Machine-learning estimates, not calculations

ML-predicted HSE06 gives a Ga atom occupying a Ge site paired with Zn replacing a Ge atom in germanium (remark: shallow levels aren't counted) a -1/-2 level, VBM-referenced of 0.27 eV.
surrogate HSE06 gives the Ca-on-Hf substitution and Cd occupying one Hf site on neighbouring sites in Hf0.5Zr0.5O2 in hafnia's polar orthorhombic form, with Hf and Zr in alternate (001) planes (remark: shallow levels aren't counted) a transition level for 0/-1 relative to the VBM of 1.01 eV.
ML-HSE06 gives a Na_Ca substitution paired with a Be atom at an interstitial site in fluorite CaF2 a neutral-state association energy of 6.02 eV.
surrogate HSE06 gives O on Se's site next to interstitial Fe in zinc-blende ZnSe (remark: shallow levels aren't counted) a +1/0 ionization level above the VBM of 1.62 eV.
ML-HSE06 predicts that Be replacing a Ge atom paired with Hf on the Ge site in α-quartz GeO2 has an association energy for Be_Ge(-1) + Hf_Ge(0) → Be_Ge–Hf_Ge(-1) of 0.56 eV.
ML-HSE06 predicts that Ge on Si's site next to interstitial Li in 4H-SiC (remark: shallow levels aren't counted) has a +1/-1 ionization level above the VBM of 3.13 eV.
ML-estimated HSE06 gives La on Ga's site next to Sb on Ga's site in β-Ga2O3 (remark: shallow levels aren't counted) a position of the +2/0 level above the VBM of 3.37 eV.
ML-estimated HSE06 gives Fe substituting for B beside Cl replacing a N atom in BN (F-43m) a E_B (neutral) of 3.39 eV.
surrogate HSE06 predicts that a complex of Re occupying one La site and substitutional Cd on the La site at nearest-neighbour separation in rhombohedral LaAlO3 (R-3c) has a charge-conserving binding energy for Cd_La(-1) + Re_La(+4) → Cd_La–Re_La(+3) of 0.78 eV.
estimated HSE06 gives Cd substituting for Hf paired with a Ta atom occupying a Hf site in HfO2 (Pca21) a neutral binding energy of 4.02 eV.
estimated HSE06 predicts that the nearest-neighbour configuration of one Zn atom in an interstitial position and Al substituting for Zn in wurtzite ZnO (P63mc) has a binding energy (positive if they attract) (Al_Zn(+1) + Zn_i(+2) + 2 e⁻ → Al_Zn–Zn_i(+1)) of -0.68 eV.
estimated HSE06 gives substitutional Sc on the Zr sublattice next to a Li atom at an interstitial site in monoclinic ZrO2 a binding energy (attraction positive) for Sc_Zr(0) + Li_i(+1) → Sc_Zr–Li_i(+1) of 0.28 eV.